Estimates, from a fitted model

For each compound: ML-estimated refractive index; ML-estimated band gap [electron volts]; ML-estimated rigidity modulus [GPa]; ML-estimated formation enthalpy [eV/atom]
KZnH3: 1.69 4.97 14.5 -0.24
Na₂MoS₆H₄: 2.08 2.59 7.3 -0.56
Y₀.₁Al₀.₉Sb: 3.61 1.29 25.6 -0.33
Al₀.₈Ga₁.₂O₃: 1.86 5.87 106 -2.76
Ca₂Rb₂Se₃O₁₂: 1.58 4.78 18.8 -1.79
Fe1.05Mn0.0094Zn0.0006Ge0.96H6O6: 1.70 3.14 33.3 -1.30
orthorhombic BaSn₂(BS₄)₂ [Pnma]: 2.35 2.60 15.9 -0.84
PrSeF: 2.52 2.27 47.4 -3.17
Sm₃Al₅O₁₂: 1.86 6.03 106 -3.65
Rb₂MgAlF₇: 1.41 10.77 33.1 -3.66
NbO(AsO₄): 2.01 3.82 49.7 -2.15
Na3CoBr5: 1.69 3.41 7.3 -1.44
Rb₀.₉₄Tl₀.₀₆Cl: 1.52 6.81 7.3 -2.14
Cs₆Mg₂N₄SO₁₆: 1.59 4.64 13.6 -1.48
P₂SeO₄: 1.68 4.92 13.7 -1.81
Al₂B₂GeO₈: 1.65 6.62 80 -2.85
(NCs4)2SiF6: 1.68 2.68 8.8 -2.15
Ca₅As₃O₁₂Br: 1.73 5.16 37.3 -2.62
Na₂AlH₄ClS₄: 1.76 4.61 8.7 -0.91
SbP₃Se₄F₆: 2.07 2.72 7.5 -1.34
orthorhombic Sr₆CoC₂N₇ [P2₁2₁2]: 2.26 1.75 28.5 -0.81
Cs₂CuCl₄(H₂O)₂: 1.64 2.92 7.5 -1.37
RbCa₄SbO₇: 1.81 4.63 57 -2.78
Rb₂Ni₂(SO₄)₃: 1.61 4.30 29.2 -1.74